Rough figures, taken from calculations and perturbed at random

At the approximate HSE06 level, a single Zr atom replacing Hf as a nearest neighbour of a single F atom replacing O in polar orthorhombic HfO2 (remark: some electrons of F_O–Zr_Hf(-3) may be the host's own) shows a binding energy (positive if they attract) (F_O(-1) + Zr_Hf(-1) + e⁻ → F_O–Zr_Hf(-3)) of 1.39 eV.
According to approximate HSE06, Be in place of one C atom next to interstitial H in cubic diamond (C) has a binding energy (positive if they attract) (between neutral defects) of 4.36 eV.
According to approximate HSE06, the first-neighbour pair formed by a single C atom replacing O and Al substituting for Zr in Hf0.5Zr0.5O2 in hafnia's polar orthorhombic form, with Hf and Zr in alternate (001) planes (remark: the host may rearrange around C_O(+4)) has a binding energy with the Fermi level at mid-gap of 2.59 eV.
According to approximate HSE06, the Ge_Si-Si_C complex in 4H-SiC (remark: Ge_Si–Si_C(0) can rearrange into a lower defect) has a binding energy with the Fermi level at the conduction band's bottom of -0.08 eV.
According to approximate HSE06, Zr migration by the interstitial mechanism in YF3 (Pnma) (orthorhombic, charge +2, unpaired electrons: 2) (remark: If the spin changes on the way, to 0 unpaired electrons, the barrier in r2SCAN could be as low as 1.15 eV, or lower if opposite spins part; If the spin changes on the way, to 0 unpaired electrons, the barrier in HSE06 could be as low as 1.09 eV, or lower if opposite spins part) has a diffusion barrier (along [0 1 0]) of 1.11 eV.
At the approximate HSE06 level, Cl substituting for O adjacent to Sr at a site normally held by Zr in monoclinic ZrO2 shows a transition level for -1/-2 relative to the VBM of 4.77 eV.
At the approximate HSE06 level, Li on Ga's site next to Zn on Ga's site in β-Ga2O3 shows a stabilization energy of the pair in Li_Ga(-2) + Zn_Ga(-1) → Li_Ga–Zn_Ga(-3) of -0.36 eV.
At the approximate HSE06 level, S substituting for N in the first coordination shell of substitutional Ge on the Al site in wurtzite AlN shows a binding energy of the neutral pair of 2.38 eV.
According to approximate r2SCAN, the interstitial Br atom in the -1 charge state in GaN (P63mc) (wurtzite) has a diffusion barrier (in all three dimensions) of 1.05 eV.
At the approximate HSE06 level, substitutional Mg on the In sublattice paired with a missing O atom in bixbyite In2O3 shows a complex binding energy for total charge +1 of 1.07 eV.
At the approximate HSE06 level, C at a site normally held by O immediately neighbouring the N-on-O substitution in α-quartz SiO2 (P3221) (remark: C_O–N_O(-1) has rearranged away from the named sites; C_O–N_O(-1) may not be converged) shows a transition level for 0/-1 relative to the VBM of 4.86 eV.
At the approximate r2SCAN level, interstitially diffusing Au in charge state +1 in rock-salt MgO shows a rate-limiting migration barrier (in all three dimensions) of 0.58 eV.
According to approximate HSE06, the nearest-neighbour configuration of one N atom in place of a host O atom and one N atom in place of a host O atom in bixbyite Sc2O3 has a position of the +1/-2 level above the VBM of 3.42 eV.
At the approximate HSE06 level, a lithium atom occupying a beryllium site in wurtzite BeO shows a +1/0 thermodynamic level below the CBM of 9.62 eV.
According to approximate HSE06, the first-neighbour pair formed by an interstitial F atom and N substituting for O in crystalline InGaZnO4, with Ga and Zn ordered in rows (remark: N_O–F_i can rearrange into a lower defect; F_i can rearrange into a lower defect) has an energy lowering upon pairing, N_O(-1) + F_i(-1) → N_O–F_i(-2) of -0.66 eV.
At the approximate HSE06 level, migration of interstitial carbon in GeO2 (P3121) (α-quartz, charge 0) shows a diffusion barrier (along [0 0 1]) of 2.96 eV.
At the approximate r2SCAN level, interstitial P atoms in charge state -1 in CaF2 (Fm-3m) (fluorite-type) shows a hopping barrier for long-range diffusion (within the (1 1 1) plane) of 0.03 eV.
At the approximate HSE06 level, the Hf_Y-H_i pair in C-type Y2O3 (remark: at or just beyond a band edge in HSE06) shows a ε(-1/-2) referenced to the valence band edge of 6.57 eV.
According to approximate HSE06, sulfur in place of one arsenic atom next to silicon on the gallium site in zinc-blende GaAs has a binding energy (Fermi level at mid-gap) of -0.66 eV.
At the approximate HSE06 level, Au on Si's site next to C on Si's site in silicon shows an energy lowering upon pairing, Au_Si(0) + C_Si(0) → Au_Si–C_Si(0) of 0.43 eV.
At the approximate HSE06 level, the nearest-neighbour configuration of the H_i defect and the O monovacancy in hexagonal La2O3 shows a binding energy associated with v_O(-2) + H_i(-1) → v_O–H_i(-3) of 0.16 eV.
At the approximate r2SCAN level, interstitial Cl atoms with charge -1 in Cu2O (cuprite) (remark: The lowest form's or the saddle's largest moves, in the smaller cell and then in HSE06, add up to over 0.8 Å, so HSE06's value is less sure) shows an activation energy for migration (in all three dimensions) of 0.15 eV.
According to approximate HSE06, mobile interstitial N, q = -3 in Al2O3 (θ-phase) has a rate-limiting migration barrier (along [0 1 0]) of 1.2 eV.
According to approximate HSE06, the P_S-V_Mo pair in bulk 2H-MoS2 (remark: P_S–v_Mo can rearrange into a lower defect) has a binding energy (attraction positive) for P_S(-1) + v_Mo(-1) → P_S–v_Mo(-2) of 0.93 eV.